Estimates from a network trained on simulations for real and hypothetical materials (not first-principles results).

With ML-DFT-r2SCAN, we obtain for the CaYMnFeC₄ (112) surface in Pmm2, no. 25 a work function φ of 3.26 eV. With ML-DFT-r2SCAN, we obtain for the TiNb₉Bi (001) surface in P4/mmm, no. 123 a work function φ of 4.22 eV. With ML-DFT-r2SCAN, we obtain for the HfZr₃ (101̄2) surface in P6₃/mmc, no. 194 a work function φ of 3.47 eV. Calculations on the (100) surface of SmMn7O12 in Im-3 with ML-r2SCAN+U+rVV10 yield a work function φ of 4.43 eV. Calculations on the Sc₂Hf₃Si₄ (302̄) surface in P2₁/c, no. 14 with ML-DFT-r2SCAN yield a work function φ of 3.76 eV. Calculations on the Tl₇O₃ (001) surface in P2/m, no. 10 with ML-r2SCAN+rVV10 yield a work function φ of 3.82 eV. With ML-DFT-r2SCAN, we obtain for the Tc₅Sn₃ (101̄2) surface in P3̄1m, no. 162 a work function φ of 4.48 eV. With ML-DFT-PBEsol, we obtain for the Ti₄TaFe₅ (210) surface in P4/mmm, no. 123 a work function φ of 4.00 eV.